Estimated by a model fitted to DFT

crystal & method & work of separation [J/m²] \\
\hline
P6/mmm ZrB2(11-20) on P63/mmc AlTi4N3(0001) & surrogate r2SCAN+rVV10 & 4.48 \\